# Output of a DFT surrogate for materials that may not exist (not simulated directly)

We ran ML-r2SCAN on AuTi$_{2}$N (P4/nmm, no. 129) and found that its predicted band gap is 0.00 eV.

We ran ML-r2SCAN on Cd$_{8}$Ca$_{3}$ (Im-3m, no. 229) and found that its plasma frequency is 4.29 eV.